- In$_{0.1875}$Al$_{0.1875}$Ga$_{0.625}$As$_{0.5}$Sb$_{0.5}$/Al$_{0.875}$Ga$_{0.125}$As$_{0.9375}$Sb$_{0.0625}$ (substrate: InAs$_{0.6875}$P$_{0.3125}$(001)): ML-HSE06 + spin-orbit coupling (remark: this method failed a lab check) conduction band offset E$_c$(Al$_{0.875}$Ga$_{0.125}$As$_{0.9375}$Sb$_{0.0625}$) − E$_c$(In$_{0.1875}$Al$_{0.1875}$Ga$_{0.625}$As$_{0.5}$Sb$_{0.5}$) 0.16 eV
- Si0.28125Ge0.71875/Si0.375Ge0.5625Sn0.0625 on Ge(110): ML-HSE06 + spin-orbit coupling (remark: this method failed a lab check) conduction band offset E$_c$(Si$_{0.375}$Ge$_{0.5625}$Sn$_{0.0625}$) − E$_c$(Si$_{0.28125}$Ge$_{0.71875}$) -0.02 eV
- In$_{0.3125}$Al$_{0.6875}$Sb/Al$_{0.4375}$Ga$_{0.5625}$Sb (substrate: InAs(110)): ML-HSE06 + spin-orbit coupling (remark: this method failed a lab check) conduction band offset E$_c$(Al$_{0.4375}$Ga$_{0.5625}$Sb) − E$_c$(In$_{0.3125}$Al$_{0.6875}$Sb) -0.02 eV
- Hg0.5Mg0.5Se0.75Te0.25/In0.625Al0.375Sb on InAs0.625P0.375(110): ML-HSE06 + spin-orbit coupling (remark: this method failed a lab check) conduction band offset E$_c$(In$_{0.625}$Al$_{0.375}$Sb) − E$_c$(Hg$_{0.5}$Mg$_{0.5}$Se$_{0.75}$Te$_{0.25}$) 0.70 eV
- In$_{0.4375}$Ga$_{0.5625}$As$_{0.5625}$P$_{0.4375}$/Al$_{0.625}$Ga$_{0.375}$As$_{0.875}$Sb$_{0.125}$ (substrate: In$_{0.125}$Ga$_{0.875}$As(001)): ML-HSE06 + spin-orbit coupling (remark: this method failed a lab check) conduction band offset E$_c$(Al$_{0.625}$Ga$_{0.375}$As$_{0.875}$Sb$_{0.125}$) − E$_c$(In$_{0.4375}$Ga$_{0.5625}$As$_{0.5625}$P$_{0.4375}$) 0.48 eV
- Al$_{0.75}$Ga$_{0.25}$As$_{0.9375}$P$_{0.0625}$/Si$_{0.875}$Sn$_{0.125}$ (substrate: InP(110)): ML-HSE06 + spin-orbit coupling (remark: this method failed a lab check) conduction band offset E$_c$(Si$_{0.875}$Sn$_{0.125}$) − E$_c$(Al$_{0.75}$Ga$_{0.25}$As$_{0.9375}$P$_{0.0625}$) -0.56 eV
- MgS/Al$_{0.1875}$Ga$_{0.8125}$As (substrate: InP(110)): ML-HSE06 + spin-orbit coupling (remark: this method failed a lab check) conduction band offset E$_c$(Al$_{0.1875}$Ga$_{0.8125}$As) − E$_c$(MgS) -0.75 eV
- In0.125Al0.3125Ga0.5625N/Al0.125Ga0.875N on Al0.1875Ga0.8125N(0001): ML-HSE06 + spin-orbit coupling (remark: this method failed a lab check) conduction band offset E$_c$(Al$_{0.125}$Ga$_{0.875}$N) − E$_c$(In$_{0.125}$Al$_{0.3125}$Ga$_{0.5625}$N) 0.17 eV
- In$_{0.25}$Ga$_{0.75}$As/Al$_{0.3125}$Ga$_{0.6875}$As$_{0.1875}$P$_{0.8125}$ (substrate: GaAs(110)): ML-HSE06 + spin-orbit coupling (remark: this method failed a lab check) conduction band offset E$_c$(Al$_{0.3125}$Ga$_{0.6875}$As$_{0.1875}$P$_{0.8125}$) − E$_c$(In$_{0.25}$Ga$_{0.75}$As) 0.37 eV
- AlAs0.875Sb0.125/In0.3125Al0.6875As0.9375P0.0625 on InP(001): ML-HSE06 + spin-orbit coupling (remark: this method failed a lab check) conduction band offset E$_c$(In$_{0.3125}$Al$_{0.6875}$As$_{0.9375}$P$_{0.0625}$) − E$_c$(AlAs$_{0.875}$Sb$_{0.125}$) 0.15 eV
- Al$_{0.5625}$Ga$_{0.4375}$As$_{0.875}$Sb$_{0.125}$/Al$_{0.875}$Ga$_{0.125}$As (substrate: GaAs(001)): ML-HSE06 + spin-orbit coupling (remark: this method failed a lab check) conduction band offset E$_c$(Al$_{0.875}$Ga$_{0.125}$As) − E$_c$(Al$_{0.5625}$Ga$_{0.4375}$As$_{0.875}$Sb$_{0.125}$) -0.14 eV
- In0.3125Ga0.6875As/GaAs on Ge(110): ML-HSE06 + spin-orbit coupling (remark: this method failed a lab check) conduction band offset E$_c$(GaAs) − E$_c$(In$_{0.3125}$Ga$_{0.6875}$As) 0.22 eV
- GaP$_{0.75}$Sb$_{0.25}$/Al$_{0.25}$Ga$_{0.75}$As$_{0.625}$Sb$_{0.375}$ (substrate: GaAs(001)): ML-HSE06 + spin-orbit coupling (remark: this method failed a lab check) conduction band offset E$_c$(Al$_{0.25}$Ga$_{0.75}$As$_{0.625}$Sb$_{0.375}$) − E$_c$(GaP$_{0.75}$Sb$_{0.25}$) 0.04 eV
- AlAs$_{0.3125}$Sb$_{0.6875}$/In$_{0.625}$Ga$_{0.375}$As$_{0.5625}$Sb$_{0.4375}$ (substrate: GaSb(110)): ML-HSE06 + spin-orbit coupling (remark: this method failed a lab check) conduction band offset E$_c$(In$_{0.625}$Ga$_{0.375}$As$_{0.5625}$Sb$_{0.4375}$) − E$_c$(AlAs$_{0.3125}$Sb$_{0.6875}$) -0.98 eV
- Al$_{0.9375}$Ga$_{0.0625}$As$_{0.5625}$P$_{0.4375}$/Si (substrate: Ge(110)): ML-HSE06 + spin-orbit coupling (remark: this method failed a lab check) conduction band offset E$_c$(Si) − E$_c$(Al$_{0.9375}$Ga$_{0.0625}$As$_{0.5625}$P$_{0.4375}$) -0.36 eV
- In$_{0.5}$Al$_{0.3125}$Ga$_{0.1875}$P/GaP (substrate: GaAs(001)): ML-HSE06 + spin-orbit coupling (remark: this method failed a lab check) conduction band offset E$_c$(GaP) − E$_c$(In$_{0.5}$Al$_{0.3125}$Ga$_{0.1875}$P) -0.22 eV
- Hg0.25Zn0.75Se0.625Te0.375/GaSb on In0.375Al0.625Sb(110): ML-HSE06 + spin-orbit coupling (remark: this method failed a lab check) conduction band offset E$_c$(GaSb) − E$_c$(Hg$_{0.25}$Zn$_{0.75}$Se$_{0.625}$Te$_{0.375}$) 0.42 eV
- In$_{0.375}$Al$_{0.1875}$Ga$_{0.4375}$As/InP (substrate: InP(001)): ML-HSE06 + spin-orbit coupling (remark: this method failed a lab check) conduction band offset E$_c$(InP) − E$_c$(In$_{0.375}$Al$_{0.1875}$Ga$_{0.4375}$As) 0.07 eV
- In$_{0.6875}$Ga$_{0.3125}$As$_{0.625}$Sb$_{0.375}$/AlP$_{0.3125}$Sb$_{0.6875}$ (substrate: InP(001)): ML-HSE06 + spin-orbit coupling (remark: this method failed a lab check) conduction band offset E$_c$(AlP$_{0.3125}$Sb$_{0.6875}$) − E$_c$(In$_{0.6875}$Ga$_{0.3125}$As$_{0.625}$Sb$_{0.375}$) 0.70 eV
- Al0.5625Ga0.4375Sb/AlSb on GaAs(110): ML-HSE06 + spin-orbit coupling (remark: this method failed a lab check) conduction band offset E$_c$(AlSb) − E$_c$(Al$_{0.5625}$Ga$_{0.4375}$Sb) -0.04 eV
- In0.6875Al0.1875Ga0.125P/GaAs on GaAs(110): ML-HSE06 + spin-orbit coupling (remark: this method failed a lab check) conduction band offset E$_c$(GaAs) − E$_c$(In$_{0.6875}$Al$_{0.1875}$Ga$_{0.125}$P) -0.16 eV
- GaSb/Zn$_{0.375}$Cd$_{0.1875}$Mg$_{0.4375}$S$_{0.6875}$Se$_{0.3125}$ (substrate: InP(001)): ML-HSE06 + spin-orbit coupling (remark: this method failed a lab check) conduction band offset E$_c$(Zn$_{0.375}$Cd$_{0.1875}$Mg$_{0.4375}$S$_{0.6875}$Se$_{0.3125}$) − E$_c$(GaSb) -0.21 eV
- Zn$_{0.1875}$Cd$_{0.8125}$Se/Al$_{0.5}$Ga$_{0.5}$As$_{0.125}$Sb$_{0.875}$ (substrate: InP(001)): ML-HSE06 + spin-orbit coupling (remark: this method failed a lab check) conduction band offset E$_c$(Al$_{0.5}$Ga$_{0.5}$As$_{0.125}$Sb$_{0.875}$) − E$_c$(Zn$_{0.1875}$Cd$_{0.8125}$Se) 1.01 eV
- Si$_{0.8125}$Ge$_{0.1875}$/Si$_{0.9375}$Sn$_{0.0625}$ (substrate: Ge(110)): ML-HSE06 + spin-orbit coupling (remark: this method failed a lab check) conduction band offset E$_c$(Si$_{0.9375}$Sn$_{0.0625}$) − E$_c$(Si$_{0.8125}$Ge$_{0.1875}$) -0.03 eV